# A fitted model's guesses for real and hypothetical materials

When VMo<sub>12</sub>Be<sub>23</sub> in P1, no. 1 is calculated with ML-DFT (r2SCAN), the bulk modulus K is 203 GPa.
We ran ML-DFT (r2SCAN) on amorphous Al<sub>29</sub>Si<sub>29</sub>Ta<sub>42</sub> (remark: a learned potential made the glass) and found that its formation energy is -0.21 eV per atom.
We ran ML-DFT (r2SCAN) on largely disordered Al<sub>3</sub>Ca/a-ZrO<sub>2</sub> (remark: a learned potential made the glass; this method failed a lab check) and found that its gate electrode EWF is 3.54 eV.
When FrCs<sub>6</sub>Ge<sub>3</sub>S<sub>12</sub> in Cmce, no. 64 is calculated with ML-r²SCAN+rVV10, the heat of formation is -1.05 eV per atom.
When a ZrIr<sub>2</sub> contact to ZnO(000-1) is calculated with ML-r²SCAN with HSE06 band edges (remark: this method failed a lab check), the n-SBH is 0.15 eV.
We ran ML-hybrid DFT (HSE06) on amorphous Ge<sub>16</sub>Sb<sub>13</sub>Se<sub>30</sub>Te<sub>41</sub> (remark: a learned potential made the glass) and found that its estimated bandgap energy with band tails omitted is 1.56 eV.
When SrMg<sub>5</sub>Cu<sub>2</sub> in Immm, no. 71 is calculated with ML-DFT (r2SCAN), the shear modulus is 20.6 GPa.
When amorphous Mg<sub>0.53</sub>Sr<sub>0.42</sub>Si<sub>0.05</sub>O<sub>1.05</sub> is calculated with ML-DFT (r2SCAN) (remark: a learned potential made the glass), the formation energy is -2.84 eV per atom.